Surrogate-model predictions

estimated r2SCAN+rVV10 gives BiOBr (001) [P4/nmm]/AgBr (100) [Fm$\bar{3}$m] an ideal work of separation of 0.47 J m⁻².
estimated r2SCAN+rVV10 gives the Nb (110)–BaSO$_{4}$ (100) (baryte structure) interface (remark: this method failed a lab check: a work of adhesion's change between two substrates) an ideal work of separation of 0.86 J m⁻².